Estimates for ideal, clean interfaces

Cu2O(110) [Pn-3m]/CuInSe2(110) [I-42d] by estimated r2SCAN+rVV10 → ideal work of separation 1.3 J/m²
Hf3Ge(110) [P42/n]/HfSi2(010) [Cmcm] by estimated r2SCAN+rVV10 → ideal work of separation 4.9 J/m²
DyH2(111) [Fm-3m]/La4Ti3O12(0001) [R-3] by estimated r2SCAN+rVV10 (remark: this method failed a lab check: work of separation) → ideal work of separation 1.1 J/m²
CoSn(10-10) [P6/mmm]/SrNb4O6(001) [P4/mmm] by estimated r2SCAN+rVV10 → ideal work of separation 1.5 J/m²
TbTe(100) [Fm-3m]/ScGe(111) [Cmcm] by estimated r2SCAN+rVV10 → ideal work of separation 1 J/m²
Pd7Se2(100) [P21/c]/ZrNi3(0001) [P63/mmc] by estimated r2SCAN+rVV10 → ideal work of separation 3.5 J/m²
NbGa3(101) [I4/mmm]/Yb(111) [Fm-3m] by estimated r2SCAN+rVV10 → ideal work of separation 2.5 J/m²
NbSi2(10-10) [P6222]/AgInTe2(110) [I-42d] by estimated r2SCAN+rVV10 (remark: this method failed a lab check: work of separation) → ideal work of separation 1.6 J/m²